Estimated by a model fitted to DFT

Compound & Functional & Remark & Work of separation [J/m²] \\
\hline
cubic VRh3 (111) on trigonal SrMg2As2 (0001) & estimated r2SCAN+rVV10 & this method failed a lab check: work of separation & 1.94 \\
cubic YPd3 (100) on tetragonal FePt (001) & estimated r2SCAN+rVV10 & - & 3.73 \\
P63/mmc WSe2(0001) on I41/a SrAu2O4(112) & estimated r2SCAN+rVV10 & - & 0.39 \\
cubic Co2MnSi (110) on tetragonal WSi2 (110) & estimated r2SCAN+rVV10 & - & 4.11 \\
cubic PbTiO3 (100) on cubic CuCl (110) & estimated r2SCAN+rVV10 & - & 0.43 \\
orthorhombic Y3Ge5 (010) on orthorhombic BaH2 (011) & estimated r2SCAN+rVV10 & this method failed a lab check: work of separation & 1.22 \\
Pb(111) on C(0001) (graphite structure) & estimated r2SCAN+rVV10 & this method failed its lab check & 0.36 \\
Ag(111) on B-ended ReB2(0001) (rhenium diboride structure) & estimated r2SCAN+rVV10 & this method has passed no lab check, and failed one on pairs that react & 1.72 \\
monoclinic Nb6C5 (021) on tetragonal CoPt (001) & estimated r2SCAN+rVV10 & - & 3.69 \\
cubic SiC2N4 (100) on monoclinic ZnWO4 (010) & estimated r2SCAN+rVV10 & - & 0.82 \\
rhombohedral KLaS2 (0001) on monoclinic NdCuS2 (001) & estimated r2SCAN+rVV10 & - & 0.38 \\
hexagonal TaB2 (10-11) on hexagonal Ti3Se4 (10-10) & estimated r2SCAN+rVV10 & - & 1.65 \\
trigonal Ti3O (0001) on rhombohedral B6O (10-11) & estimated r2SCAN+rVV10 & this method failed a lab check: work of separation & 5.49 \\
tetragonal W5Si3 (110) on orthorhombic Cu2SnTe3 (010) & estimated r2SCAN+rVV10 & - & 2.16 \\
cubic CuI (111)A on orthorhombic ThS2 (001) & estimated r2SCAN+rVV10 & - & 0.73 \\
cubic V (111) on cubic RuAl (100) & estimated r2SCAN+rVV10 & - & 7.29 \\
trigonal Ge2As2Te5 (0001) on cubic Cs2PtCl6 (111) & estimated r2SCAN+rVV10 & - & 0.24 \\
tetragonal TaMoN (001) on hexagonal TiB2 (10-12) & estimated r2SCAN+rVV10 & - & 3.18 \\
orthorhombic PtSi (100) on orthorhombic HfSi2 (001) & estimated r2SCAN+rVV10 & - & 2.7 \\
cubic YB12 (110) on hexagonal V2AlC (0001) & estimated r2SCAN+rVV10 & - & 5.24 \\
cubic Th (111) on monoclinic SrBiO3 (010) & estimated r2SCAN+rVV10 & this method failed a lab check: work of separation & 4.37 \\
orthorhombic Zr2Se (100) on cubic Au (110) & estimated r2SCAN+rVV10 & - & 2.24 \\
orthorhombic Fe3Al2Si4 (001) on cubic YZn (100) & estimated r2SCAN+rVV10 & - & 3.44 \\
hexagonal TaB2 (10-12) on cubic PdGa (100) & estimated r2SCAN+rVV10 & - & 2.83 \\
Pbcn Mo2C(101) on P-3m1 Pr2O3(01-11) & estimated r2SCAN+rVV10 & this method failed a lab check: work of separation & 2.09 \\
cubic Pb (110) on hexagonal HfB2 (10-11) & estimated r2SCAN+rVV10 & - & 1.51 \\
cubic TiRe (111) on orthorhombic ZnGeN2 (010) & estimated r2SCAN+rVV10 & this method failed a lab check: work of separation & 3.68 \\
tetragonal ThCl4 (101) on rhombohedral RbDyO2 (10-11) & estimated r2SCAN+rVV10 & - & 0.57 \\
hexagonal Ti2GaN (0001) on hexagonal Sc5Ge3 (0001) & estimated r2SCAN+rVV10 & - & 3.56 \\
Pt(001) on OsO2(110) (rutile structure) & estimated r2SCAN+rVV10 & this method has passed no lab check, and failed one on pairs that react & 2.08 \\
tetragonal HfO2 (001) on tetragonal BaCu2O2 (001) & estimated r2SCAN+rVV10 & - & 0.98 \\
Fm-3m Ag(100) on Pnnm PtGe2(010) & estimated r2SCAN+rVV10 & - & 1.94 \\